Estimated by a model fitted to DFT

When P4/mcc TaTe4(100) on Pm-3m TiTc(100) is calculated with ML-predicted r2SCAN+rVV10, the work of separation W_sep is 2.57 J/m². We ran ML-predicted r2SCAN+rVV10 on Ti3Al (0001) grown on ZnGa2O4 (111) (remark: this method failed a lab check: work of separation) and found that its work of separation W_sep is 3.54 J/m². We ran ML-predicted r2SCAN+rVV10 on Nb2C (201) grown on KDyS2 (10-14) (remark: this method failed a lab check: work of separation) and found that its work of separation W_sep is 1.54 J/m². When a Ca (001) coating on ZrO2 (001) (baddeleyite type) is calculated with ML-predicted r2SCAN+rVV10 (remark: this method failed a lab check: a work of adhesion's change between two substrates), the work of separation W_sep is 1.67 J/m². We ran ML-predicted r2SCAN+rVV10 on SrPd5 (0001) grown on Dy (0001) and found that its work of separation W_sep is 4.17 J/m². We ran ML-predicted r2SCAN+rVV10 on ThRh3 (100) grown on ZrRh3 (110) and found that its work of separation W_sep is 4.78 J/m². We ran ML-predicted r2SCAN+rVV10 on CaMoO4 (101) grown on Ca2ZnN2 (110) and found that its work of separation W_sep is 1.12 J/m². We ran ML-predicted r2SCAN+rVV10 on Fm-3m Pd(111) on Pbca ZnSb(001) (remark: this method failed a lab check: work of separation) and found that its work of separation W_sep is 2.6 J/m².